# ML estimates for known or invented materials (not calculations)

P4/mmm TiAlN2(001) [rock salt (100)] on P6322 BaAl2O4(10-10) by ML-r2SCAN+rVV10 with HSE06 band edges (remark: this method failed a lab check) → φ_Bn 0.75 eV